formula	symmetry	system	theory	remark	result
K4CuV5O15Cl	P4	neutral V vacancy, V-rich	ML-r2SCAN+U	-	formation energy 10.53 eV
interface between TlV and a-HfO2	-	-	ML-r2SCAN	a learned potential made the glass; this method failed a lab check	effective work function 3.92 eV
RbTl(SeH)2	I4/m	-	ML-r2SCAN	-	hole mass 0.83 m_e
Fe/CdSe(0001) contact	-	-	ML-r2SCAN	-	interface energy 2.92 J/m²
(11-28) Y2RhGeSb surface	P63/mmc	-	ML-r2SCAN	-	surface energy 1.11 J/m²
C10H12ClNO2	P-1	-	ML-r2SCAN+rVV10	-	hole mass 9.0 m_e
La2SiO4	Pc	-	ML-r2SCAN	-	bulk modulus 100 GPa
(10-1) GdSiO2N surface	C2/c	-	ML-r2SCAN	-	ionization energy 5.94 eV
Tl3SbS3	R3m	temperature: 300 K	ML-r2SCAN+rVV10	-	isotopically pure lattice thermal conductivity 0.47 W/(m K)
Cs2ThI8	Fdd2	-	ML-HSE06	-	predicted band gap 2.65 eV
Ir(111) bonded to Li2SiO3(100)	-	-	ML-r2SCAN+rVV10	this method failed a lab check	work of separation 0.57 J/m²
GaTa3O9 (gallium tantalum oxide)	Pmc21	-	ML-r2SCAN	-	static dielectric constant 47.0